A fitted model's guesses for possibly hypothetical materials

With ML-r2SCAN+rVV10, we obtain for 2L-MgAl2Te4 (remark: this method failed a lab check) an interfacial work of separation of 0.226 J/m². Calculations on 2L-RbF(H2O)2 with ML-r2SCAN+rVV10 (remark: this method failed a lab check) yield an interfacial work of separation of 0.551 J/m².